Estimates from a network trained on simulations for materials that may not exist (not first-principles results).

Pd6PtZn intermetallic [Fm-3m]; ML-HSE06 hybrid DFT; predicted band gap: 0.0 eV
scandium tantalum carbide ScTa2C2 [Immm], (103) facet; ML-DFT (PBEsol); work function φ: 3.9 eV
BiSbSe3 [Pnma]; ML-r2SCAN+rVV10; compression modulus: 28 GPa
LiMg30IrV16O72 [P3]; ML-r2SCAN meta-GGA (remark: without LO-TO splitting); highest-frequency Γ mode without LO–TO splitting: 873 cm⁻¹